Machine-learning estimates, not calculations

{"compound": "zinc-blende ZnS", "system": "nearest-neighbor pair of tellurium substituting for sulfur and substitutional selenium on the sulfur sublattice", "method": "ML-HSE06", "remark": "shallow levels aren't counted", "transition level for +2/+1 relative to the VBM [eV]": 0.26}
{"compound": "c-Si", "system": "Pt on Si's site next to interstitial Cu", "method": "ML-predicted HSE06", "binding energy in the neutral charge state [eV]": 1.04}
{"compound": "monoclinic ZrO2", "space_group": "P21/c", "system": "Cl on O's site next to interstitial K", "method": "ML-predicted HSE06", "neutral binding energy [eV]": 0.56}
{"compound": "θ-Al2O3", "space_group": "C2/m", "system": "interstitial C next to interstitial Cl", "method": "ML-HSE06", "remark": "shallow levels aren't counted", "+2/+1 level below the conduction band minimum [eV]": 4.85}
{"compound": "wurtzite AlN", "system": "Zr on Al's site next to interstitial C", "method": "ML-HSE06", "remark": "shallow levels aren't counted", "+3/+2 level, VBM-referenced [eV]": 0.88}
{"compound": "diamond-cubic Ge", "space_group": "Fd-3m", "system": "F_Ge-Cl_i complex", "method": "ML-estimated HSE06", "neutral complex dissociation energy [eV]": 2.41}
{"compound": "HfZrO4", "space_group": "Pc", "system": "Cu migration by the interstitial mechanism, ordered ferroelectric, charge +1", "method": "ML-predicted r2SCAN", "migration barrier [eV]": 1.22}
{"compound": "monoclinic HfO2", "space_group": "P21/c", "system": "O vacancy directly beside one B atom in place of a host Hf atom", "method": "estimated HSE06", "binding energy (positive if they attract) (B_Hf(0) + v_O(+2) → B_Hf–v_O(+2)) [eV]": 1.46}
{"compound": "beta-Si3N4", "space_group": "P63/m", "system": "complex of niobium replacing a silicon atom and scandium in place of one silicon atom", "method": "ML-estimated HSE06", "remark": "shallow levels aren't counted", "0/-1 thermodynamic level below the CBM [eV]": 2.03}
{"compound": "zinc-blende GaAs", "system": "nearest-neighbor pair of a H_i interstitial and a Cr atom at an interstitial site", "method": "ML-predicted HSE06", "remark": "shallow levels aren't counted", "ε(+1/0) above the valence band maximum [eV]": 0.68}
{"compound": "α-quartz GeO2", "space_group": "P3121", "system": "Sr_Ge substitution beside an As atom occupying a Ge site", "method": "ML-estimated HSE06", "pair binding energy at total charge 0 [eV]": 1.42}
{"compound": "monoclinic Ga2O3", "system": "nearest-neighbour pair of substitutional W on the Ga site and an extra Li atom between lattice sites", "method": "estimated HSE06", "energy lowering upon pairing, W_Ga(+1) + Li_i(+1) → W_Ga–Li_i(+2) [eV]": -0.35}